crystal; space group; system; method; remark; result
Ge34S49Te17 glass; -; -; ML-r²SCAN+D3; a learned potential made the glass; estimated gap without tail states 1.60 eV
ZnAs2F8; C2/c, No. 15; -; ML-DFT-HSE06; -; electronic permittivity 2.30
Ge19S37Sb37Sn7 glass; -; -; ML-DFT-r2SCAN; a learned potential made the glass; static dielectric constant 28.2
Li10Si3O11 (0001) surface; R-3, No. 148; -; ML-r²SCAN+U; -; ionization potential 5.29 eV
N2CrS2O2; C2/c, No. 15; -; ML-DFT-r2SCAN; -; electronic permittivity by r2SCAN 5.31
ZnCaO2; Pna2_1, No. 33; point defect Ca_i, in the growth that favours it most; ML-r²SCAN with HSE06 band edges; further charges may be stable; formation energy with Fermi level in mid gap 1.44 eV
bcc niobium; -; Si in dilute solid solution; ML-DFT-r2SCAN; -; heat of solution from its element -1.10 eV
CeBa2As3 (10-1) surface; C2/m, No. 12; -; ML-DFT-r2SCAN; -; ionization potential 3.61 eV
IrAgSi3; I4mm, No. 107; -; ML-DFT-r2SCAN; -; resistivity at 300 K 28.4 μΩ cm
palladium; Fm-3m, No. 225; Pt in dilute solid solution; ML-DFT-r2SCAN; -; heat of solution from its element -0.10 eV
film of hexagonal TiB2 (0001) on tetragonal TiAlN2 (001) [rock salt (100)]; -; -; ML-r²SCAN+rVV10; this method failed a lab check; work of separation 4.36 J/m²
SrBr2; Pbca; -; ML-DFT-r2SCAN; -; bulk modulus 28.1 GPa
Nb29Se71 glass; -; -; ML-DFT-r2SCAN; a learned potential made the glass; static dielectric constant 15.4
CaHf4N6; C2/m; -; ML-DFT-r2SCAN; without LO-TO splitting; highest zone-center phonon frequency 712 cm⁻¹
ZnCuAuGeTe4; P-1, No. 2; -; ML-r²SCAN+rVV10; without LO-TO splitting; highest zone-center phonon frequency 218 cm⁻¹
GaCaLiS2; P2_1/c, No. 14; -; ML-r²SCANh; without LO-TO splitting; highest zone-center phonon frequency 403 cm⁻¹